Estimates, from a fitted model

Columns: ML-estimated formation enthalpy [eV/atom]; ML-estimated atomic volume [Å³]; ML-estimated Debye temperature [K]; ML-estimated rigidity modulus [GPa]; ML-estimated bulk modulus [GPa]
Er5Si3: -0.84, 23.2, 304, 56, 79
Zr0.8V0.2B0.93: -0.87, 12.72, 644, 147, 192
CsH3: -0.17, 21.3, 153, 5.4, 8.6
Na12Sb4Se13: -0.92, 26.5, 188, 11.0, 21.2
TaI5: -0.47, 38.6, 99.3, 7.1, 11.2
ScBi: -0.89, 26.7, 220, 34.0, 60
CsCuSe: -0.83, 31.5, 162, 12.4, 22.7
RbAlCdGe4O11: -2.14, 14.60, 388, 34.5, 80
Tb3NiC4: -0.54, 13.96, 459, 85, 139
Ti3C5: -0.52, 9.81, 859, 151, 221
Sb3Pt2: -0.46, 21.8, 228, 41.9, 125
ScCrN3: -0.99, 11.02, 593, 81, 151
AgSe2: -0.08, 22.7, 186, 15.7, 56
KBrCl2: -1.19, 30.3, 148, 5.1, 10.9
TiBr: -1.08, 22.2, 227, 20.2, 34.3
O10Rb2SeSi3: -2.40, 15.09, 399, 30.1, 49.4
In7C3N3: 0.18, 15.55, 334, 59, 115
Rb3BrF8: -2.06, 17.98, 192, 9.2, 19.4
NaBCl4: -1.49, 24.5, 190, 5.1, 11.1
Cd0.3Cu0.7N0.968: 0.45, 12.64, 302, 34.1, 97
CsMg2: 0.01, 40.7, 148, 6.6, 11.4
K3RhSr6N6: -0.58, 22.7, 255, 20.0, 45.3
Y1.8Bi0.2Na0.3O2.92: -3.46, 14.18, 430, 58, 129
LiNiF3: -2.61, 10.00, 522, 45.2, 83
La2Zr2Se2O5: -3.38, 18.05, 357, 55, 108
ScH3: -0.52, 7.72, 708, 59, 89
CaSi4Fe3: -0.42, 14.02, 554, 87, 142
Nb0.05W0.95O2.941: -2.20, 14.00, 381, 69, 103
NbTe (space group Fm-3m, no. 225): -0.36, 21.4, 260, 53, 100
GeO: -1.41, 15.04, 380, 32.5, 39.6
CuPd4: -0.05, 14.25, 289, 49.3, 180
Pr3SmAs4: -1.64, 26.7, 281, 46.9, 78